Q: What does ML-r2SCAN+U+rVV10 and HSE06 give for KCaMnBr5 [C2/c]?
A: The electronic permittivity is 2.81.

Q: What does ML-HSE06, on the structure from r2SCANh give for BaSnSi3O9 [P-6c2]?
A: The electronic permittivity in HSE06 is 2.67.

Q: What does ML-r2SCAN give for ZnScInSe4 [P2_1/m]?
A: The electronic permittivity by r2SCAN is 7.73.

Task: estimate the ML-HSE06 result for Na2Sn(SeO4)2 [R-3m].
Answer: electronic permittivity 3.12

Task: estimate the ML-r2SCAN result for CaSn4Se6 [P1].
Answer: electronic permittivity by r2SCAN 11.6

Q: What does ML-r2SCAN and r2SCAN+rVV10 give for GaAlP12N22 [Pm]?
A: The electronic permittivity is 4.32.

Task: estimate the ML-r2SCAN and r2SCAN+rVV10 result for EuI2 [R-3m].
Answer: electronic permittivity 3.87

Task: estimate the ML-HSE06, on the structure from r2SCAN result for LiNiTiO4 [P4_322].
Answer: electronic permittivity 5.16

Q: What does ML-r2SCAN and HSE06 give for Ca2Ti6V2Zn3O17 [Cmmm]?
A: The electronic permittivity is 5.74.

Task: estimate the ML-r2SCAN result for NaSr2YF8 [I-4m2].
Answer: electronic permittivity 2.16

Q: What does ML-r2SCAN give for BaThTe3 [P-6m2]?
A: The electronic permittivity is 7.76.

Q: What does ML-r2SCANh give for Rb3Li3AtBr5 [P21/c]?
A: The electronic permittivity is 2.72.

Task: estimate the ML-r2SCAN result for Mg3AsP [P3m1].
Answer: electronic permittivity by r2SCAN 8.4

Task: estimate the ML-r2SCAN+U and HSE06 result for Mn2Ti3GeO12 [Cmmm].
Answer: electronic permittivity 6.23

Q: What does ML-PBEsol+U give for CuWO4 [P2/c]?
A: The electronic permittivity is 6.61.

Task: estimate the ML-HSE06 result for SrBAsO5 [P3121].
Answer: electronic permittivity 2.82